ML-DFT (r2SCAN) gives Zr32O9N27 (#156) a unscreened plasma energy of free electrons of 3.54 eV.
ML-DFT (r2SCAN) predicts that Au2SrSi (#63) has a unscreened plasma energy of free electrons of 3.94 eV.
ML-DFT (r2SCAN) gives Na2KGe17 (#227) a unscreened plasma energy of free electrons of 2.60 eV.
ML-r²SCAN+rVV10 gives ZnLa3K3O8 (#166) a unscreened plasma energy of free electrons of 1.23 eV.